Compound	Symmetry	Method	Mean imaginary part of the interband dielectric function from 800 to 2500 nm
Sc3VSiSb3	P4/mmm	ML-r2SCAN meta-GGA	22.9
FeMg4	R-3m	ML-r2SCAN meta-GGA	37.2
TiW3Au2C2	I4mm	ML-r2SCAN meta-GGA	44.5
SiUGe6	P4/mmm	ML-r2SCAN meta-GGA	59.1
ScZn2Si3	C2/m	ML-r2SCAN meta-GGA	37.9
La3Pt4Ga7	C2/m	ML-r2SCAN meta-GGA	50.2
Zr7Al	Fm-3m	ML-r2SCAN meta-GGA	52.8
SrMg2PtGe	I4mm	ML-r2SCAN meta-GGA	15.7
BaInGe2	Pnma	ML-r2SCAN meta-GGA	24.0
Mn3Fe3RuRh2	P4/mmm	ML-r2SCAN meta-GGA	44.5
LaTi7	I4/m	ML-r2SCAN meta-GGA	47.5
HfRuAuGa	F-43m	ML-r2SCAN meta-GGA	29.8